Approximate values from a learned model for materials that may not exist.

ML-r²SCAN with spin–orbit coupling run on Sr2ZrGeO6 in Ima2 finished: SOC-corrected r2SCAN band gap = 4.36 eV
ML-r²SCAN with spin–orbit coupling run on Ac2PHSe in Cmc21 finished: SOC-corrected r2SCAN band gap = 1.41 eV
ML-r²SCAN with spin–orbit coupling run on K3Sc3HfSe8 in R-3m finished: SOC-corrected r2SCAN band gap = 1.35 eV
ML-r²SCAN with spin–orbit coupling run on MgCl2·2H2O in C2/m finished: SOC-corrected r2SCAN band gap = 6.04 eV
ML-r²SCAN with spin–orbit coupling run on Cs2Nd2ZrSe6 in C2/m (remark: 4f levels left out) finished: SOC-corrected r2SCAN band gap = 1.80 eV
ML-r²SCAN with spin–orbit coupling run on Ba2Ge(OH)8 in P21/c finished: SOC-corrected r2SCAN band gap = 5.20 eV
ML-r²SCAN with spin–orbit coupling run on LaYV2O8 in I-4m2 finished: SOC-corrected r2SCAN band gap = 3.39 eV
ML-r²SCAN with spin–orbit coupling run on C15H14Br2N2O3 in P-1 finished: SOC-corrected r2SCAN band gap = 2.78 eV
ML-r²SCAN with spin–orbit coupling run on Rb2CaSiO4 in Pca21 finished: SOC-corrected r2SCAN band gap = 4.35 eV
ML-r²SCAN with spin–orbit coupling run on LaGaOS2 in Pbcm finished: SOC-corrected r2SCAN band gap = 2.39 eV
ML-r²SCAN with spin–orbit coupling run on Cs2PuI2Br4 in I4/mmm finished: SOC-corrected r2SCAN band gap = 0.74 eV
ML-r²SCAN with spin–orbit coupling run on POBr in P3m1 finished: SOC-corrected r2SCAN band gap = 3.21 eV
ML-r²SCAN with spin–orbit coupling run on CsPF6 (cesium hexafluorophosphate) in R-3 finished: SOC-corrected r2SCAN band gap = 8.15 eV
ML-r²SCAN with spin–orbit coupling run on Cs2Mg3GeAs4 in C222 finished: SOC-corrected r2SCAN band gap = 0.78 eV
ML-r²SCAN with spin–orbit coupling run on RbBiS2 in P4/mmm finished: SOC-corrected r2SCAN band gap = 0.53 eV
ML-r²SCAN with spin–orbit coupling run on Na2VOF5 in I4mm finished: SOC-corrected r2SCAN band gap = 3.31 eV
ML-r²SCAN with spin–orbit coupling run on K2CaH4 in I4/mmm finished: SOC-corrected r2SCAN band gap = 3.92 eV
ML-r²SCAN with spin–orbit coupling run on RbHfPS5 in P-1 finished: SOC-corrected r2SCAN band gap = 2.29 eV
ML-r²SCAN with spin–orbit coupling run on LuCl3 (lutetium(III) chloride) in R-3 finished: SOC-corrected r2SCAN band gap = 5.30 eV
ML-r²SCAN with spin–orbit coupling run on Mg4GeTe5 in I4 finished: SOC-corrected r2SCAN band gap = 1.27 eV
ML-r²SCAN with spin–orbit coupling run on Zn10N5ClF4 in R-3m finished: SOC-corrected r2SCAN band gap = 1.31 eV
ML-r²SCAN with spin–orbit coupling run on B12H8N2O4Se in P21/c finished: SOC-corrected r2SCAN band gap = 3.75 eV
ML-r²SCAN with spin–orbit coupling run on C14H18Cl2N2Se2 in P21/c finished: SOC-corrected r2SCAN band gap = 2.55 eV
ML-r²SCAN with spin–orbit coupling run on AgScSiO4 in Imma finished: SOC-corrected r2SCAN band gap = 2.34 eV
ML-r²SCAN with spin–orbit coupling run on CuIn3P2Te2 in P-4m2 finished: SOC-corrected r2SCAN band gap = 0.22 eV
ML-r²SCAN with spin–orbit coupling run on Bi3ScTe6 in P21/m finished: SOC-corrected r2SCAN band gap = 0.09 eV
ML-r²SCAN with spin–orbit coupling run on Na3SeF in R3 finished: SOC-corrected r2SCAN band gap = 2.75 eV
ML-r²SCAN with spin–orbit coupling run on Sr2PdTi2O8 in Pm finished: SOC-corrected r2SCAN band gap = 1.26 eV
ML-r²SCAN with spin–orbit coupling run on ZnEr2Te2Se2 in P1 (remark: 4f levels left out) finished: SOC-corrected r2SCAN band gap = 1.21 eV
ML-r²SCAN with spin–orbit coupling run on Cs2BiHCl6 in Cm finished: SOC-corrected r2SCAN band gap = 3.17 eV
ML-r²SCAN with spin–orbit coupling run on NaAsS in Pnma finished: SOC-corrected r2SCAN band gap = 1.17 eV
ML-r²SCAN with spin–orbit coupling run on SnH4 (tin tetrahydride) in C2/c finished: SOC-corrected r2SCAN band gap = 5.43 eV